## Ru in Mo at 800 K
ML-DFT (r2SCAN) results
free energy of segregation to grain boundaries: -0.93 eV

## Mg impurity in Ag at T = 850 K
ML-DFT (r2SCAN) results
free energy of segregation to grain boundaries: -0.13 eV

## Ba in Cu at 450 K
ML-DFT (r2SCAN) results
free energy of segregation to grain boundaries: -2.33 eV

## In dissolved in Co (hcp) at 900 K
ML-DFT (r2SCAN) results
free energy of segregation to grain boundaries: -0.58 eV

## Co impurity in Pt at T = 650 K
ML-DFT (r2SCAN) results
free energy of segregation to grain boundaries: 0.05 eV

## Se impurity in Cu at T = 650 K
ML-DFT (r2SCAN) results
free energy of segregation to grain boundaries: -0.81 eV

## O impurity in Mo at T = 800 K
ML-DFT (r2SCAN) results
free energy of segregation to grain boundaries: -2.64 eV

## Sb impurity in Cu at T = 650 K
ML-DFT (r2SCAN) results
free energy of segregation to grain boundaries: -0.72 eV

## In impurity in Ag at T = 800 K
ML-DFT (r2SCAN) results
free energy of segregation to grain boundaries: -0.11 eV

## Au impurity in Pt at T = 400 K
ML-DFT (r2SCAN) results
free energy of segregation to grain boundaries: -0.19 eV

## Sr in Cu at 450 K
ML-DFT (r2SCAN) results
free energy of segregation to grain boundaries: -1.99 eV

## H dissolved in Co (hcp) at 700 K
ML-DFT (r2SCAN) results
free energy of segregation to grain boundaries: -0.17 eV